Machine-learning estimates, not calculations

| Compound | Theory | Remark | Work of separation [J/m²] |
|---|---|---|---|
| rock-salt NdS(100)/orthorhombic SrRuO<sub>3</sub>(100) stack | surrogate r2SCAN+rVV10 | - | 2.3 |
| scheelite-type SrZnF<sub>4</sub>(112)/hexagonal Si<sub>3</sub>N<sub>4</sub>(10-10) stack | surrogate r2SCAN+rVV10 | - | 2 |
| rhombohedral Sb(0001)/tetragonal Ir<sub>3</sub>Si(110) stack | surrogate r2SCAN+rVV10 | - | 2.8 |
| TiSi<sub>2</sub>(010) (Cmcm)/tetragonal RbAlF<sub>4</sub>(111) stack | surrogate r2SCAN+rVV10 | this method failed a lab check: work of separation | 1 |
| cubic BaNbO<sub>3</sub>(100)/cubic MgS(100) stack | surrogate r2SCAN+rVV10 | this method failed a lab check: work of separation | 0.9 |
| rhombohedral Ni<sub>3</sub>Se<sub>2</sub>(10-11)/hexagonal Co(0001) stack | surrogate r2SCAN+rVV10 | - | 2.3 |
| P6/mmm TaB2(10-12) on P6/mmm LaGa2(10-12) | surrogate r2SCAN+rVV10 | - | 2.8 |
| rutile RuO<sub>2</sub>(100)/cubic LiZn(110) stack | surrogate r2SCAN+rVV10 | - | 3 |
| cubic CaO(100)/tetragonal BiOBr(001) stack | surrogate r2SCAN+rVV10 | - | 0.3 |
| hexagonal VP(10-10)/rock-salt NdSb(100) stack | surrogate r2SCAN+rVV10 | - | 1.4 |
| tetragonal CdSnAs<sub>2</sub>(100)/orthorhombic PtGeSe(010) stack | surrogate r2SCAN+rVV10 | - | 0.9 |
| β-BeO<sub>2</sub>H<sub>2</sub>(101)/hexagonal BeO(10-10) stack | surrogate r2SCAN+rVV10 | - | 1.1 |
| hexagonal Ru(10-10)/orthorhombic ScAlN<sub>2</sub>(010) [wurtzite (10-10)] stack | surrogate r2SCAN+rVV10 | this method failed a lab check: work of separation | 2.8 |
| Fddd TiSi2(111) on Fm-3m LaSb(100) | surrogate r2SCAN+rVV10 | - | 1.4 |
| hexagonal Nb<sub>5</sub>N<sub>6</sub>(10-12)/rhombohedral RbSmSe<sub>2</sub>(10-11) stack | surrogate r2SCAN+rVV10 | this method failed a lab check: work of separation | 0.9 |
| Nb(110) on KCl(001) (rock salt structure) | surrogate r2SCAN+rVV10 | this method failed a lab check: a work of adhesion's change between two substrates | 0.4 |